Estimated by a model fitted to DFT

Q: What does ML-r²SCAN+rVV10 give for TaN (11$\bar{2}$0) [P$\bar{6}$2m] grown on YSe (100)?
A: The work of separation is 2.65 J/m².

Task: estimate the ML-r²SCAN+rVV10 result for a Hf (0001) coating on Co-terminated CoSi (111) (remark: this method has passed no lab check, and failed one on pairs that react).
Answer: work of separation 4.47 J/m²

Q: What does ML-r²SCAN+rVV10 give for Ru (10$\bar{1}$0) grown on FeCo (110)?
A: The work of separation is 4.74 J/m².

Task: estimate the ML-r²SCAN+rVV10 result for Ir$_3$Si (110) grown on NdPt$_2$ (110).
Answer: work of separation 4.18 J/m²

Task: estimate the ML-r²SCAN+rVV10 result for I4/mmm In(110) on P63/mmc Tm(0001).
Answer: work of separation 2.42 J/m²

Q: What does ML-r²SCAN+rVV10 give for P4132 Mo3Al2C(100) on Pnma TiB(001)?
A: The work of separation is 5.09 J/m².

Task: estimate the ML-r²SCAN+rVV10 result for Ru (0001) grown on Bi$_2$MgO$_6$ (101) (remark: this method failed a lab check: work of separation).
Answer: work of separation 3.93 J/m²

Q: What does ML-r²SCAN+rVV10 give for Pm-3m YZn(100) on P4/mbm Hf3Ge2(100)?
A: The work of separation is 3.28 J/m².

Task: estimate the ML-r²SCAN+rVV10 result for MgV$_2$O$_6$ (001) grown on Si (111).
Answer: work of separation 1.09 J/m²

Q: What does ML-r²SCAN+rVV10 give for IrO$_2$ (100) grown on HfH$_2$ (101)?
A: The work of separation is 4.65 J/m².

Task: estimate the ML-r²SCAN+rVV10 result for cubic ZnS (110) grown on Ca$_3$SiO (100).
Answer: work of separation 1.38 J/m²

Q: What does ML-r²SCAN+rVV10 give for P4/mbm Hf3Si2(110) on F-43m ZnS(111)A (remark: this method failed a lab check: work of separation)?
A: The work of separation is 2.5 J/m².

Q: What does ML-r²SCAN+rVV10 give for cubic NbN (100) grown on TlBiS$_2$ (01$\bar{1}$2) (remark: this method failed a lab check: work of separation)?
A: The work of separation is 0.89 J/m².

Task: estimate the ML-r²SCAN+rVV10 result for C2/m TaSb2(10-1) on Fm-3m Ag(110).
Answer: work of separation 1.34 J/m²

Task: estimate the ML-r²SCAN+rVV10 result for RuAl(110) on HfGeO4(112) (scheelite structure) (remark: this method failed a lab check: a work of adhesion's change between two substrates).
Answer: work of separation 2.23 J/m²

Q: What does ML-r²SCAN+rVV10 give for P63/mmc TiSe(10-10) on P6/mmm SrPd5(10-10)?
A: The work of separation is 2.39 J/m².

Task: estimate the ML-r²SCAN+rVV10 result for hexagonal La (0001) grown on HfS$_2$ (0001) (remark: this method failed a lab check: work of separation).
Answer: work of separation 2.05 J/m²

Q: What does ML-r²SCAN+rVV10 give for Zr$_3$O (0001) grown on AlGaN$_2$ (100) [wurtzite (11-20)] (remark: this method failed a lab check: work of separation)?
A: The work of separation is 3.45 J/m².

Task: estimate the ML-r²SCAN+rVV10 result for YRh$_2$ (100) grown on MgSiAs$_2$ (101) (remark: this method failed a lab check: work of separation).
Answer: work of separation 2.39 J/m²

Q: What does ML-r²SCAN+rVV10 give for PdHg (110) grown on SrCuAs (0001) (remark: this method failed a lab check: work of separation)?
A: The work of separation is 1.08 J/m².

Q: What does ML-r²SCAN+rVV10 give for VIr$_3$ (110) grown on TmTl (110)?
A: The work of separation is 4.3 J/m².

Q: What does ML-r²SCAN+rVV10 give for RhSi (110) grown on CoPt (100)?
A: The work of separation is 4.22 J/m².

Q: What does ML-r²SCAN+rVV10 give for VB$_2$ (10$\bar{1}$2) grown on InTe (110)?
A: The work of separation is 2.13 J/m².

Task: estimate the ML-r²SCAN+rVV10 result for LiO (0001) grown on KCuO$_2$ (110).
Answer: work of separation 1.36 J/m²

Task: estimate the ML-r²SCAN+rVV10 result for SrNbO$_3$ (010) grown on Al (110).
Answer: work of separation 1.91 J/m²

Q: What does ML-r²SCAN+rVV10 give for Im-3m W(110) on Imm2 Cu2SnTe3(121)?
A: The work of separation is 2.46 J/m².

Q: What does ML-r²SCAN+rVV10 give for ScTe (10$\bar{1}$3) grown on RbErS$_2$ (0001) (remark: this method failed a lab check: work of separation)?
A: The work of separation is 0.42 J/m².

Q: What does ML-r²SCAN+rVV10 give for I-42d ZnSnSb2(100) on R-3m KLaS2(10-14)?
A: The work of separation is 0.3 J/m².

Task: estimate the ML-r²SCAN+rVV10 result for a Ce (111) coating on BeO (11$\bar{2}$0) (remark: this method failed a lab check: a work of adhesion's change between two substrates).
Answer: work of separation 1.06 J/m²

Q: What does ML-r²SCAN+rVV10 give for NbGe$_2$ (10$\bar{1}$0) grown on Pt$_2$Si (101)?
A: The work of separation is 2.77 J/m².

Q: What does ML-r²SCAN+rVV10 give for Fe (110) grown on NaBr (100) (remark: this method failed a lab check: work of separation)?
A: The work of separation is 0.37 J/m².

Q: What does ML-r²SCAN+rVV10 give for BaSi$_2$O$_5$ (100) grown on NaCl (100)?
A: The work of separation is 0.27 J/m².